Please note that all values here are machine-learned estimates of the indicated method's results, not actual calculations or measurements. Some random noise has been added.

Turning to Ni2In3 on Si(100) with a single tantalum interstitial at the interface (remark: an idealized interface), the ML-predicted r2SCAN segregation energy (minimum dopant energy over interface sites minus its energy within the semiconductor) amounts to about -2.02 eV.
[ML-predicted r2SCAN] The segregation energy (best interface site versus semiconductor bulk, negative values favour pile-up) for the Pt3Si/Ge(100) heterointerface hosting an interstitial titanium atom (remark: an idealized interface) is -2.57 eV.
Density functional theory with ML-predicted r2SCAN puts the segregation energy (dopant energy at the best interface site minus that inside the semiconductor) for tin on a host lattice site placed at the V-on-SiGe(110) interface (remark: an idealized interface) at -0.52 eV.
When the ruthenium interstitial at the boundary between Si(100) and a film of YPt2 (remark: an idealized interface) is treated with ML-predicted r2SCAN, the segregation energy per dopant atom is -2.5 eV.
Method: ML-predicted r2SCAN; property: segregation energy (energy change on moving the dopant from inside the semiconductor to its most stable interface site); structure: boron at an interstitial site at the boundary between Si(100) and a film of amorphous Al2Mg2O5 (remark: an idealized interface; a learned potential made the glass); value: -1.8 eV.
For an interstitial vanadium atom at the plane of contact between Gd and SiGe(110) (remark: an idealized interface), we find the ML-predicted r2SCAN dopant segregation energy (positive if the dopant prefers the semiconductor interior to every interface site) to be -3.3 eV.
The value we adopt for the ML-predicted r2SCAN bulk-to-interface transfer energy (dopant energy at the best interface site minus that in the semiconductor) of interstitial copper at the interface between amorphous Al0.6Si0.4O1.7 and Si(100) (remark: an idealized interface; a learned potential made the glass) is about -0.4 eV.
The ML-predicted r2SCAN number for the minimum segregation energy (interface minus semiconductor interior, at the most favourable site) of a single ruthenium interstitial at the Mo8P5/Si(111) interface (remark: an idealized interface) is -1.6 eV.
The interfacial segregation energy obtained with ML-predicted r2SCAN for a single arsenic atom replacing Si at the boundary between SiGe(110) and a film of HfN (remark: an idealized interface) is -1.11 eV.
When interstitial vanadium at the interface of Ge(111) with an overlayer of Ag (remark: an idealized interface) is treated with ML-predicted r2SCAN, the interface segregation energy (referenced to the dopant inside the semiconductor, negative if the best interface site attracts it) is -1.66 eV.
ML-predicted r2SCAN best-site segregation energy (interface minus semiconductor interior) for a single vanadium interstitial in the interfacial region of Nb3In/Si(111) (remark: an idealized interface): -2.60 eV.
For the dopant segregation energy for TaNi2Ga on Si(110) with sulfur at a site normally held by Si at the interface (remark: an idealized interface), the ML-predicted r2SCAN value is -1.81 eV.
The ML-predicted r2SCAN functional places the interfacial dopant segregation energy for the Zn_i defect at the interface of Lu3Si5 on Ge(111) (remark: an idealized interface) at -1.8 eV.
We report the ML-predicted r2SCAN bulk-to-interface segregation energy for an interface between amorphous Zn0.7Zr0.3O1.3 and Si(100) containing substitutional tellurium (remark: an idealized interface; a learned potential made the glass) as -0.9 eV.
